# Estimates from a network trained on simulations for materials that may not exist (not calculations)

the a-ScPO4/4H-SiC interface was studied in ML-r2SCAN with hybrid band edges (remark: a learned potential made the glass; this method failed a lab check), where its electron barrier equals 2.6 eV.
Within ML-r2SCAN with hybrid band edges, amorphous La0.6Al0.4O0.91N0.39 on monolayer MoSe2 (remark: a learned potential made the glass; this method failed a lab check) is found to have an electron barrier of 2.4 eV.
Within ML-r2SCAN with hybrid band edges, amorphous Al0.8Si0.2O1.16N0.29 on GaN (remark: a learned potential made the glass; this method failed a lab check) is found to have an electron barrier of 2.6 eV.
Within ML-r2SCAN with hybrid band edges, the a-Si0.6Ge0.4O2/ML MoS2 interface (remark: a learned potential made the glass; this method failed a lab check) is found to have an electron barrier of 2.1 eV.
the a-La0.9Ca0.1O1.45/GaN interface was studied in ML-r2SCAN with hybrid band edges (remark: a learned potential made the glass; this method failed a lab check), where its electron barrier equals 1.6 eV.
the a-Ho0.7Si0.3O1.41N0.16/ML MoSe2 interface was studied in ML-r2SCAN with hybrid band edges (remark: a learned potential made the glass; this method failed a lab check; 4f levels left out), where its electron barrier equals 2.7 eV.
the a-Sm0.5Hf0.5O1.5N0.17/GaN interface was studied in ML-r2SCAN with hybrid band edges (remark: a learned potential made the glass; this method failed a lab check; 4f levels left out), where its electron barrier equals 1.5 eV.
the a-Al0.7Sn0.3O1.65/GaAs interface was studied in ML-r2SCAN with hybrid band edges (remark: a learned potential made the glass; this method failed a lab check), where its electron barrier equals 0.3 eV.
Within ML-r2SCAN with hybrid band edges, the a-B2O3/InAs interface (remark: a learned potential made the glass; this method failed a lab check) is found to have an electron barrier of 5.1 eV.
Within ML-r2SCAN with hybrid band edges, the a-Zr0.6Dy0.4O1.8/InAs interface (remark: a learned potential made the glass; this method failed a lab check; 4f levels left out) is found to have an electron barrier of 3.1 eV.
the a-Ta0.7Fe0.3O2.2/InAs interface was studied in ML-r2SCAN with hybrid band edges (remark: a learned potential made the glass; this method failed a lab check), where its electron barrier equals 2.6 eV.
Within ML-r2SCAN with hybrid band edges, the a-Mg0.7Hf0.3O1.3/Si3Ge interface (remark: a learned potential made the glass; this method failed a lab check) is found to have an electron barrier of 1.9 eV.